Machine-learning estimates, not calculations

surrogate r2SCAN+rVV10 gives R-3m RbHoSe2(0001) on P21/c Bi2O3(010) a separation work of 0.37 J m-2. surrogate r2SCAN+rVV10 gives YScO₃(100) with a BP(110) overlayer a separation work of 1.46 J m-2. surrogate r2SCAN+rVV10 predicts that NiSi₃P₄(102) with a LuRh₂(110) overlayer (remark: this method failed a lab check: work of separation) has a separation work of 3.21 J m-2. surrogate r2SCAN+rVV10 gives FeSe₂(101) with a Mo₃B₂(201) overlayer (remark: this method failed a lab check: work of separation) a separation work of 2.07 J m-2. surrogate r2SCAN+rVV10 predicts that Fm-3m ErAs(100) on Cmcm ZrGe2(001) has a separation work of 1.29 J m-2. surrogate r2SCAN+rVV10 predicts that Sc₅Si₃(0001) with a Co₂MnAl(111) overlayer has a separation work of 3.71 J m-2. surrogate r2SCAN+rVV10 predicts that Cmcm SrSn(001) on P-6m2 WN(0001) has a separation work of 2.72 J m-2. surrogate r2SCAN+rVV10 predicts that LaCuOS(101) with an AlGaN₂(100) [wurtzite (11-20)] overlayer has a separation work of 1.24 J m-2. surrogate r2SCAN+rVV10 predicts that P42/mnm IrO2(110) on I41/amd YSi2(001) has a separation work of 3.41 J m-2. surrogate r2SCAN+rVV10 predicts that NbC(100) with a NbRh₃(100) overlayer has a separation work of 3.67 J m-2. surrogate r2SCAN+rVV10 gives TbMg(110) with a Mg(10-10) overlayer a separation work of 1.43 J m-2. surrogate r2SCAN+rVV10 gives Be(0001) with a HoTl(111) overlayer a separation work of 2.18 J m-2. surrogate r2SCAN+rVV10 predicts that tetragonal YSi₂(001) with a Zr₃Ge(100) overlayer has a separation work of 3.28 J m-2. surrogate r2SCAN+rVV10 gives Te₂SO₇(110) with a Mo₃B₂(110) overlayer (remark: this method failed a lab check: work of separation) a separation work of 2.44 J m-2. surrogate r2SCAN+rVV10 gives Cu₂ZnSnS₄(100) with a CuBr(100) overlayer a separation work of 1.36 J m-2. surrogate r2SCAN+rVV10 predicts that NbAu₂(10-11) with a monoclinic MoO₂(100) overlayer has a separation work of 2.38 J m-2.